Machine-learning estimates for materials that may not exist (not simulated directly):

crystal & symmetry & system & functional & remark & result \\
\hline
CuInSi4P4 & No. 1 & - & ML-r²SCANh & - & optical permittivity ε_opt 11.3 \\
amorphous BO0.6N0.6 & - & - & ML-r²SCAN+rVV10 & a learned potential made the glass & gravimetric density 2.10 g/cc \\
Ta4CuTh & Cmmm & - & ML-r2SCAN & - & shear modulus μ 47.9 GPa \\
GeBi2Te4 (2L) & - & - & ML-r²SCAN+rVV10 & this method failed a lab check & separation energy per unit area 0.314 J/m^2 \\
amorphous As52Se32Ge16 & - & - & ML-r2SCAN & a learned potential made the glass & static relative permittivity 12.3 \\
Sc-Al-Zn-In compound Sc8AlZn3In4 & No. 164 & - & ML-r²SCAN+rVV10 & - & bulk modulus B_0 79 GPa \\
ordered CuIn0.5Ga0.5S2 & No. 82 & magnesium atom occupying a copper lattice site (Mg_Cu), in the growth limit that most favours this defect & ML-r²SCAN with HSE06 band edges & further charges may be stable & defect formation energy at mid-gap 0.29 eV \\
amorphous Al0.62Si0.38O1.52N0.11 & - & - & ML-r2SCAN & a learned potential made the glass & formation energy per atom (ΔE_f) -2.88 eV/atom \\